Neural-network predictions for materials that may not exist

Formula & Functional & Remark & Separation work [J/m2] \\
\hline
I41/amd Sn(100) on P21/m Bi2In4S9(100) & ML-r2SCAN+rVV10 & this method failed a lab check & 0.37 \\